Estimates, from a fitted model

# ML-estimated energy gap [eV]; ML-estimated high-frequency dielectric constant; ML-estimated melting point [K]
Nd4TiO4Se4: 0.41 7.2 1800
Mg2Os2O7: 0.16 9 1700
chromium selenide bromide (CrSeBr): 1.33 7.5 1100
Cd0.7Ca0.3Ga2O4: 3.92 3.5 1800
K0.98VAg0.02O3: 2.70 3.2 850
K0.25Cs0.75ClO4: 7.75 2.2 520
LaRh0.8Pb0.2O3: 1.27 7.0 1800
Cd0.52Ca0.48O: 3.46 4.2 2100
Bi0.9Sb1.1Te2S: 0.30 28 900
Hg0.5Zn0.5S0.5Se0.5: 1.31 7.2 1300
GdB5BrN11: 3.77 3.5 1100
Si0.05C0.95: 4.38 5.8 2100
Ba0.1Sr0.9CdSiS4: 3.56 4.9 1400
I4/mcm BaCe2ZnO5: 3.52 4.3 2000
CdPb2O2I2: 2.60 6.0 940
Cs2AgBi0.23Sb0.77Br6: 2.14 5.0 800
KCdGa5Hg3Se12: 1.87 6.7 1100
MnCu2Sn0.2Ge0.8S4: 2.06 7.1 1200
ZnSb1.6N0.4O6: 3.51 3.7 1300
KRb2VS4: 2.28 3.9 1000
Mg0.1Ni0.9O: 3.86 4.9 2100
CdGd2Ge4O12: 4.57 3.4 1600
CrS4: 1.15 7.0 780
Cs2DyAg3Te4: 1.55 6.6 1200